Compound, Space group, Case, Theory, Remark, Result
Ga4GeO8, C2/m, "chromium-for-gallium substitution, in the growth that favours it most", ML-r²SCAN with HSE06 band edges, further charges may be stable, defect formation energy with EF halfway between the VBM and CBM 0.21 eV
barium radium oxide Ba3Ra4O7, Immm, "native barium interstitial, in the growth that favours it most", ML-r²SCAN with HSE06 band edges, further charges may be stable, defect formation energy with EF halfway between the VBM and CBM 2.02 eV
indium aluminum nitride InAl3N4, Cm, interstitial gold, "an ML model of the study of a defect (r²SCAN, against HSE06's band edges)", further charges may be stable, "formation energy of the defect with the Fermi level at mid-gap, under growth conditions that favour it 5.88 eV"
TbMoO4F, C2/m, "O on F's site, in the growth that favours it most", ML-r²SCAN with HSE06 band edges, further charges may be stable, defect formation energy with EF halfway between the VBM and CBM 1.74 eV
rubidium tin oxide Rb4SnO4, P-1, "ruthenium-for-tin substitution, in the growth that favours it most", ML-r²SCAN with HSE06 band edges, further charges may be stable, defect formation energy with EF halfway between the VBM and CBM -0.14 eV
copper molybdenum oxide Cu2MoO4, P-42m, "copper monovacancy, in the growth that favours it most", ML-r²SCAN+rVV10 with HSE06 band edges, further charges may be stable, defect formation energy with EF halfway between the VBM and CBM 0.09 eV
Mg3CdTe4, P-43m, interstitial Ni, "an ML model of the study of a defect (r²SCAN+rVV10, against HSE06's band edges)", further charges may be stable, "formation energy of the defect with the Fermi level at mid-gap, under growth conditions that favour it 1.87 eV"
strontium fluorotitanate (SrTiF6), R-3m, "titanium monovacancy, in the growth that favours it most", ML-r²SCAN with HSE06 band edges, further charges may be stable, defect formation energy with EF halfway between the VBM and CBM 4.63 eV
BaZn(BO3)F, P-6, "nitrogen-for-oxygen substitution, in the growth that favours it most", ML-r²SCAN with HSE06 band edges, further charges may be stable, defect formation energy with EF halfway between the VBM and CBM 2.60 eV
Sr3In2P4, C2/c, "Dy on In's site, in the growth that favours it most", ML-r²SCAN+rVV10 with HSE06 band edges, further charges may be stable, defect formation energy with EF halfway between the VBM and CBM 1.02 eV
Zn2GeO4, I-42d, Al on Ge's site, "an ML model of the study of a defect (r²SCAN, against HSE06's band edges)", further charges may be stable, "formation energy of the defect with the Fermi level at mid-gap, under growth conditions that favour it 1.43 eV"
Tl2Al2Sb2O7, P-3m1, "Sb on Al's site, in the growth that favours it most", ML-r²SCAN with HSE06 band edges, further charges may be stable, defect formation energy with EF halfway between the VBM and CBM 1.02 eV